Estimates, from a fitted model

Columns: ML-estimated lattice part of the thermal conductivity [W/(m K)]; ML-estimated thermal conductivity [W/mK]; ML-estimated volume per atom [Å³]
Ba₃Ga₂As₄ is 1.0 1.17 29.6
Ge₂TeS is 1.2 1.02 24.0
cubic MgTiSb₂Pd₂ (space group F4̄3m, No. 216) is 3.2 2.86 19.59
BAgS₂ is 1.2 1.51 16.60
NaCdP is 1.7 2.43 21.6
La₃ScOs₂Sn₃Pd₃ is 1.9 3.02 21.7
Sr2ZnAs2 (space group P63/mmc) is 1.6 1.52 27.1
Ba₂InAsS₅ is 0.9 0.80 26.5
EuCdAs₂ is 1.3 1.73 24.8
Mn₃P₂ is 6.8 5.1 13.02
Ca₀.₉₁Fe₄Si₄.₇₈₈Os₇.₁₈₂ is 5.8 7.0 13.64
InSnTe₃ is 0.76 0.56 32.9
Nb0.86Ni0.25SbPd0.75 is 2.9 3.71 19.08
Sc3GeSbTe7 is 0.9 0.80 28.9
ZnTiPd₂Sb₂ is 3.3 2.81 19.41
Zr₅ZnAs₃ is 6.5 7.5 18.69